## (230) Ta₈Al₄Ni₁₁B₁₀ surface in Pc
ML-RPBE results
RPBE adsorption energy of C: 1.46 eV

## RuGa on InGaP2(001)
ML-DFT (r2SCAN) results
interfacial energy σ: 0.51 J/m2

## (110) La₄PdTe₃ surface in I4/mmm
an ML model of the study of adsorption in HSE06 (starting from r²SCAN+rVV10's structures) results
H adsorption energy (HSE06): -0.64 eV

## ZnS0.6875Te0.3125/GaP0.625Sb0.375 on GaAs(001)
ML-HSE06+SOC results
remark: this method failed a lab check
hole barrier from the first layer into the second layer: -0.80 eV

## MgY/Si(110) Schottky junction, with Ag segregation
ML-DFT (r2SCAN) results
interfacial energy σ: -0.54 J/m2

## PtSn4 on Si(111)
ML-DFT (r2SCAN) results
interfacial energy σ: 0.58 J/m2

## Im-3m Fe(100) on Pnma LaGaO3(110)
ML-r²SCAN+rVV10 results
remark: this method failed a lab check
work of separation (WoS): 1.65 J/m2

## BeSe in F-43m, Co on Be's site
ML-r²SCAN with HSE06 band edges results
remark: further charges may be stable
(0/-1) thermodynamic transition level above the valence band edge: 2.64 eV

## ScP on InAlAs2(110)
ML-DFT (r2SCAN) results
interfacial energy σ: 0.67 J/m2

## amorphous Si76Li15B9 oxide
ML-r²SCAN+rVV10 results
remark: a learned potential made the glass
E-modulus: 62 GPa

## amorphous Te-S-Sb (45 at.% S and 7 at.% Sb, balance Te)
ML-r²SCAN+rVV10 results
remark: a learned potential made the glass
E-modulus: 17.4 GPa

## In₄Sn₃O₁₂ in P1, Si(In) defect
ML-r²SCAN with HSE06 band edges results
remark: further charges may be stable
(+1/0) thermodynamic transition level above the valence band edge: 2.73 eV

## TiN(100) contact to La₂O₂S(0001)
ML-r²SCAN+rVV10 with HSE06 band edges results
remark: this method failed a lab check
Φ_Bn: 0.79 eV

## Al(100)/1L ZrS₃ contact
ML-r²SCAN+rVV10 with HSE06 band edges results
remark: this method failed a lab check
Φ_Bn: 0.11 eV

## ZnTe(110) on top of Ge(111), coincidence cell 2
ML-r²SCAN+rVV10 with HSE06 band edges results
hole barrier from the film into the substrate: -0.96 eV

## HfCa on amorphous ZrO2
ML-DFT (r2SCAN) results
remark: a learned potential made the glass; this method failed a lab check
effective workfunction Φ_eff: 3.56 eV

## amorphous silicon barium titanium oxide (Si₀.₄₇Ba₀.₃Ti₀.₂₃O₁.₇)
ML-DFT (r2SCAN) results
remark: a learned potential made the glass
total dielectric constant (electronic + ionic): 10.6

## CsLi2I3 in P-4m2
ML-r²SCAN+rVV10 results
ΔE_f: -1.51 eV atom⁻¹

## YSc₃O₆ in Ia-3, Ba(Sc) defect
ML-r²SCAN with HSE06 band edges results
remark: further charges may be stable
(+1/0) thermodynamic transition level above the valence band edge: 0.76 eV

## La3CuSiTe7 in P63
ML-r²SCAN+rVV10 results
electron band mass: 0.63 m0

## antimony trisulfide (Sb₂S₃) in C2/m, Cu(Sb) defect
ML-r²SCAN+rVV10 with HSE06 band edges results
remark: further charges may be stable
(0/-1) thermodynamic transition level above the valence band edge: 0.43 eV

## Al₄Sb₃P in P-43m, vacancy-mediated Al self-diffusion, ion charge: 3, path: the easiest
ML-HSE06 on a learned potential's paths results
diffusion energy barrier: 1.57 eV

## a-SiO₂/a-HfO₂ interface with Ce–Ho oxide interlayer (cation ratio 75:25)
ML-DFT (r2SCAN) results
remark: a learned potential made the glass; this method failed a lab check; the HfO2 is largely crystalline
ΔV_T: -0.448 V

## Li2CoMnV2(BO3)4 in P2
ML-hybrid DFT (HSE06) results
predicted E_gap: 3.00 eV

## (221) Sc₂Y₅Al surface in Cmmm
an ML model of the study of adsorption in HSE06+D4 (starting from r²SCAN's structures) results
E_ads of CO (HSE06+D4): -3.70 eV

## Sc₂AgGa in P4/mmm
ML-DFT (r2SCAN) results
bulk modulus: 87 GPa

## monolayer PtSe2 on PtTe
ML-r²SCAN+rVV10 results
unrelaxed separation energy per unit area: 0.35 J/m2

## YB₁₂(100) contact to tetragonal GeO₂(110)
ML-r²SCAN+rVV10 with HSE06 band edges results
remark: this method failed a lab check
Φ_Bn: 0.35 eV

## Be₃₅NO₃₆ in P3m1
ML-r²SCAN0 results
predicted E_gap: 4.62 eV

## AlRuO4 in P21/c
ML-DFT (r2SCAN) results
remark: without LO-TO splitting
highest phonon wavenumber at q = 0 (without LO–TO splitting): 794 cm-1

## Ca₃EuBr₄F₄ in P4mm
ML-DFT (r2SCAN) results
electron band mass: 0.61 m0

## Os(10-10) contact to CuAlTe₂(110)
ML-r²SCAN+rVV10 with HSE06 band edges results
remark: this method failed a lab check
Φ_Bn: 1.22 eV